At the ML-DFT-r2SCAN level, MgBeAl2Si2N6 (Cm) shows a ΔEf of -1.41 eV/atom.
At the ML-r2SCAN+rVV10 level, 72.9Al2O3–14Ta2O5–13.1ZnO glass (mol%) (remark: a learned potential made the glass) shows a gravimetric density of 4.44 g/cm^3.
At the ML-r2SCAN+rVV10 level, TaOsSe4 in bilayer form (remark: this method failed a lab check) shows a W_sep of 0.356 J/m^2.
According to ML-r2SCAN+rVV10, CsLiInBr5 (P2/m) has a ΔEf of -1.47 eV/atom.
According to ML-r2SCAN with HSE06's shift, amorphous Al48Si28Hf24 oxide (remark: a learned potential made the glass; this method failed a lab check) has an estimated Tauc band gap of 6.05 eV.
According to ML-DFT-PBEsol, a neutral vacancy on the oxygen sublattice in KSr3Ir2Nb2O12 (P4_2/n) (at the O-rich extreme) has an E_form of 4.10 eV.
According to ML-DFT-r2SCAN, ScIrAl (Pnma) has a shear modulus of 39.5 GPa.
According to ML-DFT-r2SCAN, AgSnN2F11 (P-1) has a hole effective mass mh* of 15.5 m₀.